Properties predicted by machine learning for materials that may not exist (not first-principles results).

formula	symmetry	functional	result
FeLa2SbO7	Imma, No. 74	ML-r2SCAN+U	Debye temperature from the first moment of the phonon density of states 622 K
orthorhombic AlTaO4(010) on top of cubic Si(110)	-	ML-r2SCAN+rVV10 with HSE06 band edges	conduction band discontinuity ΔE_c (positive if higher in AlTaO4) 0.10 eV